Neural-network predictions for possibly hypothetical materials (not calculations).

When DyTa₇O₁₉(101̄1) surface [P6̄c2, hexagonal] (from the bulk band edges) is calculated with ML-r²SCAN (remark: 4f levels left out), the ionization energy is 7.9 eV.
We ran ML-r²SCAN with HSE06 band edges on Pd on SiGe (100) (remark: this method failed a lab check) and found that its n-type SBH is 0.8 eV.
When Ca in Ru at 750 K is calculated with ML-r²SCAN, the free energy of grain boundary segregation is -1.1 eV.
When Ti₂WSb [Fm3̄m, cubic] is calculated with ML-r²SCAN+rVV10, the formation energy from the elements is -0.1 eV per atom.
We ran ML-r²SCAN+rVV10 on non-crystalline Hf-Ge-O (cation ratio Hf:Ge = 64:36) (remark: a learned potential made the glass) and found that its ρ is 7.5 g/cm^3.
We ran ML-r²SCAN+rVV10 with HSE06 band edges on the P3̄m1 SrMg₂N₂ (0001)/Fm3̄m Mg₂Sn (111) interface and found that its valence band discontinuity ΔE_v (positive if higher in SrMg₂N₂) is -1.5 eV.
When Tl₂Se(0001) surface [P6₃/mmc, hexagonal] is calculated with ML-r²SCAN+rVV10, the ionization energy is 3.9 eV.
When La₂Sc₂SnSbN [C2/m, monoclinic] is calculated with ML-GGA-PBEsol, the room-temperature resistivity is 76 μΩ-cm.